HfGe₂ contact on ZnTe (110)
functional: ML-r2SCAN with HSE06 band edges
remark: this method failed a lab check
electron barrier: 1.04 eV

a-Te₀.₄₅Ge₀.₃₆Ga₀.₁₁Sb₀.₀₈
functional: an ML model of a learned potential
density: 5.37 g/cm³

Pd₂Ni₄Al₃Y₂La₄ in P3m1, no. 156
functional: ML-r2SCAN meta-GGA
resistivity at 300 K: 97 μΩ cm

amorphous Si14Ge27Se59
functional: ML-r2SCAN meta-GGA
remark: a learned potential made the glass
static dielectric constant: 11.3

ScRh₄In₃ intermetallic in Im-3m, no. 229
functional: ML-r2SCAN meta-GGA
shear modulus: 67 GPa

C₁₄H₆N₂O₄ in P-1, no. 2
functional: ML-r2SCAN+rVV10
bulk modulus: 15.3 GPa

KTaO₃/BiInO₃ heterostructure, pseudomorphic on GdScO₃(001)
functional: an ML model of a dielectric-dependent hybrid+SOC
remark: this method failed a lab check
electron barrier from the first layer into the second: 0.67 eV

crystalline Ti₃MoC₄ gate on HfSiO₄, with 2 O/nm² at the interface
functional: ML-r2SCAN meta-GGA
remark: a learned potential made the glass; this method failed a lab check
effective work function: 5.63 eV

BaMnO₂ (barium manganese oxide) in Cmc2₁, no. 36
functional: ML-r2SCAN meta-GGA
estimated band gap: 1.54 eV

a-Zr₀.₈₂La₀.₁₄Y₀.₀₄Ox
functional: ML-r2SCAN with HSE06's shift
remark: a learned potential made the glass; this method failed a lab check
estimated Tauc gap: 5.15 eV

amorphous calcium silicon oxynitride (Ca₀.₅₂Si₀.₄₈O₁.₀₄N₀.₂₉₃)
functional: ML-r2SCAN meta-GGA
remark: a learned potential made the glass
static dielectric constant: 10.5

Zn2Si2TcSb2As3 in C2/m, temperature: 300
functional: ML-r2SCAN+rVV10
mean lattice thermal conductivity with one isotope of each element at 300 K by the Boltzmann equation in r2SCAN: 9.4 W/(m K)